Machine-learned estimates follow: all values approximate what the named method would give, and none is a calculation or measurement. Some random noise has been added.

This section concerns the S_Si substitutional defect at the interface between YRh and Si(001) (remark: an idealized interface), whose segregation energy in estimated r2SCAN is -2.5 eV.
Result for H on O's site next to Ni on Al's site in theta-Al2O3 (C2/m), estimated HSE06 level, binding energy (positive if they attract) (between neutral defects): 1.5 eV.
The entry for Br on Si's site next to H on Si's site in diamond cubic Si (Fd-3m) records the estimated HSE06 pairing energy (neutral defects, energy released on pairing) as about 3.79 eV.
If estimated HSE06 is used for Sc at the Ti position complexed with a vacant Sr site (ScTi–VSr) in tetragonal SrTiO3 (No. 140), the resulting complex binding energy for neutral pair from neutral constituents (positive = bound) is -0.52 eV.
In estimated r2SCAN, the film-substrate work of separation (including relaxation, with the impurity remaining on the surface where it is more stable) associated with Co(0001) on X2 oxyorthosilicate-type Y2SiO5(001) with H at an areal density of 8.3 nm^-2 where the two meet (remark: not checked against measurements) is 0.8 J m-2.
